1. GaAl₃P₄ [P4̄3m]: ML-r²SCAN max. piezo charge constant d (shear mode) 0.6 pC/N